Surrogate-model predictions

[surrogate r2SCAN+rVV10] WC-type ZrTe(10-11) on tetragonal Mo5Si3(100): work of separation = 3.1 J/m^2
[surrogate r2SCAN+rVV10] Fm-3m Co(100) on P42/mnm TiO2(100) (remark: this method failed a lab check: work of separation): work of separation = 1.3 J/m^2
[surrogate r2SCAN+rVV10] face-centered cubic Au(111) on monoclinic BiVO4(110) (remark: this method failed a lab check: work of separation): work of separation = 0.6 J/m^2
[surrogate r2SCAN+rVV10] Fm-3m Ag(100) on P4/nmm LaCuOS(001) (remark: this method failed a lab check: work of separation): work of separation = 1.7 J/m^2
[surrogate r2SCAN+rVV10] cubic Ir(100) on body-centered cubic W(111): work of separation = 6.1 J/m^2
[surrogate r2SCAN+rVV10] cubic YPd3(111) on hexagonal Cr2AlC(0001): work of separation = 4.2 J/m^2
[surrogate r2SCAN+rVV10] Ir(001)/N-terminated tungsten carbide-type TaN(10−12) stack (remark: this method has passed no lab check, and failed one on pairs that react): work of separation = 3.2 J/m^2
[surrogate r2SCAN+rVV10] L12 Ni3Si(110) on rhombohedral TlBiS2(10-14) (remark: this method failed a lab check: work of separation): work of separation = 2.3 J/m^2
[surrogate r2SCAN+rVV10] face-centered cubic Pt(100) on orthorhombic Pd7Se4(010): work of separation = 2.7 J/m^2
[surrogate r2SCAN+rVV10] monoclinic Ni3Sn4(001) on rhombohedral Ni3Se2(10-11): work of separation = 1.3 J/m^2
[surrogate r2SCAN+rVV10] orthorhombic Ru5Si3(010) on α-SeO2(100) (remark: this method failed a lab check: work of separation): work of separation = 0.9 J/m^2
[surrogate r2SCAN+rVV10] D0a Cu3Al(100) on body-centered cubic Nb(100): work of separation = 3.4 J/m^2
[surrogate r2SCAN+rVV10] wurtz-stannite AgCd2GaS4(100) on cubic Mg3NF3(100): work of separation = 0.6 J/m^2
[surrogate r2SCAN+rVV10] tetragonal Nb4O5(201) on cubic Ba3SnO(111): work of separation = 1.7 J/m^2
[surrogate r2SCAN+rVV10] Co2Si-type Ni2Ge(100) on tetragonal Ti3Ge(110): work of separation = 3.2 J/m^2
[surrogate r2SCAN+rVV10] rhombohedral Ni3Se2(11-20) on B2 LiTl(110): work of separation = 2.1 J/m^2
[surrogate r2SCAN+rVV10] monoclinic TaS3(10-2) on orthorhombic Hf3AlN(021): work of separation = 2.9 J/m^2
[surrogate r2SCAN+rVV10] face-centered cubic Au(110) on cubic CoSi(110): work of separation = 2.6 J/m^2
[surrogate r2SCAN+rVV10] K2NiF4-type Ba2ZrS4(001) on tetragonal WO3(001): work of separation = 0.4 J/m^2
[surrogate r2SCAN+rVV10] La(001) on RuO2(110) (rutile structure) (remark: this method has passed no lab check, and failed one on pairs that react): work of separation = 4.9 J/m^2
[surrogate r2SCAN+rVV10] wurtzite CuI(0001)B on cubic GaSb(111)A: work of separation = 0.9 J/m^2
[surrogate r2SCAN+rVV10] Ta(110)/LiGaO2(100) stack (remark: this method failed a lab check: a work of adhesion's change between two substrates): work of separation = 2.6 J/m^2
[surrogate r2SCAN+rVV10] half-Heusler YPtSb(110) on cubic BaSnO3(110): work of separation = 1.9 J/m^2
[surrogate r2SCAN+rVV10] orthorhombic V6Si5(011) on trigonal Sb2Te(0001): work of separation = 1.6 J/m^2